ML-r2SCAN shifted to the HSE06 gap with spin–orbit coupling gives BiRaBS4 (P1, no. 1) a 589 nm absorption coefficient due to k-conserving transitions of 0.0 per μm. ML-r2SCAN+U shifted to the HSE06 gap gives RuCoLaSrO6 (Pc, no. 7) a 589 nm absorption coefficient due to k-conserving transitions of 0.1 per μm. ML-r2SCAN+U shifted to the HSE06 gap predicts that Ni3Sr4O9 (P321, no. 150) has a 589 nm absorption coefficient due to k-conserving transitions of 0.0 per μm. ML-r2SCAN+U shifted to the HSE06 gap predicts that SrCr3P4O14 (P2_1/c, no. 14) has a 589 nm absorption coefficient due to k-conserving transitions of 0.0 per μm. ML-r2SCAN shifted to the HSE06 gap gives Mo4Cs5SbO16 (P-1, no. 2) a 589 nm absorption coefficient due to k-conserving transitions of 0.0 per μm. ML-r2SCAN+U shifted to the HSE06 gap predicts that (VO)2F4·3H2O (C2/c, no. 15) has a 589 nm absorption coefficient due to k-conserving transitions of 0.0 per μm. ML-r2SCAN+rVV10 shifted to the HSE06 gap gives MgO2Cl2 (P6_322, no. 182) a 589 nm absorption coefficient due to k-conserving transitions of 0.0 per μm. ML-r2SCAN+U shifted to the HSE06 gap gives InMnF5 (C2/c, no. 15) a 589 nm absorption coefficient due to k-conserving transitions of 0.0 per μm. ML-r2SCAN+rVV10 shifted to the HSE06 gap predicts that LaCa3P3 (P2_13, no. 198) has a 589 nm absorption coefficient due to k-conserving transitions of 4.4 per μm. ML-r2SCAN+rVV10 shifted to the HSE06 gap predicts that ZrMgSe3 (P2_1/m, no. 11) has a 589 nm absorption coefficient due to k-conserving transitions of 8.4 per μm. ML-r2SCAN+rVV10 shifted to the HSE06 gap gives C8H12BrN3O3S (Cmc2_1, no. 36) a 589 nm absorption coefficient due to k-conserving transitions of 0.0 per μm. ML-r2SCAN+U shifted to the HSE06 gap gives VNbBa2O6 (P2_1/c, no. 14) a 589 nm absorption coefficient due to k-conserving transitions of 0.0 per μm. ML-r2SCAN shifted to the HSE06 gap gives Bi3BO6 (Cmc2_1, no. 36) a 589 nm absorption coefficient due to k-conserving transitions of 0.0 per μm. ML-r2SCAN shifted to the HSE06 gap gives Sr2HgPb8Br8F14 (P4mm) a 589 nm absorption coefficient due to k-conserving transitions of 0.0 per μm. ML-r2SCAN+rVV10 shifted to the HSE06 gap gives Cs30Ge5Br16Cl24 (Cmc21) a 589 nm absorption coefficient due to k-conserving transitions of 0.0 per μm. ML-r2SCAN shifted to the HSE06 gap with spin–orbit coupling gives DyAsI6 (Pmm2, no. 25) a 589 nm absorption coefficient due to k-conserving transitions of 1.0 per μm. ML-r2SCAN+rVV10 shifted to the HSE06 gap gives GeSTe (P2_1/c, no. 14) a 589 nm absorption coefficient due to k-conserving transitions of 2.6 per μm. ML-r2SCAN shifted to the HSE06 gap gives IrCoV4Sr3O18 (P1, no. 1) a 589 nm absorption coefficient due to k-conserving transitions of 6.1 per μm. ML-r2SCAN+rVV10 shifted to the HSE06 gap predicts that Tl3SiTeCl3F (Pc, no. 7) has a 589 nm absorption coefficient due to k-conserving transitions of 0.1 per μm. ML-r2SCAN+U shifted to the HSE06 gap predicts that MgV2O10As2 (C2, no. 5) has a 589 nm absorption coefficient due to k-conserving transitions of 0.0 per μm. ML-r2SCAN+U shifted to the HSE06 gap gives TiScO3 (Pnma, no. 62) a 589 nm absorption coefficient due to k-conserving transitions of 0.1 per μm. ML-r2SCAN+rVV10 shifted to the HSE06 gap predicts that InScBa2Br7Cl (I4/mmm, no. 139) has a 589 nm absorption coefficient due to k-conserving transitions of 0.0 per μm. ML-r2SCAN+rVV10 shifted to the HSE06 gap gives Ho2RbKTe4 (R-3m, no. 166) a 589 nm absorption coefficient due to k-conserving transitions of 0.0 per μm. ML-r2SCAN shifted to the HSE06 gap gives TaScSr2S6 (I-4m2, no. 119) a 589 nm absorption coefficient due to k-conserving transitions of 15.0 per μm.